Compound  Functional  Remark  Young's modulus of elasticity [GPa]
amorphous Ni62Zn38 oxide  ML-r2SCAN+rVV10  a learned potential made the glass  95
a-Zn₂₂Si₁₆Te₂₄Se₃₈  ML-r2SCAN+rVV10  a learned potential made the glass  22.8
amorphous 61HfO₂–39CaO (mol%)  ML-r2SCAN+rVV10  a learned potential made the glass  111
Co₇₀P₂₀Ni₁₀ metallic glass  ML-DFT-r2SCAN  a learned potential made the glass; the modulus is about 15% above a fully relaxed glass's  158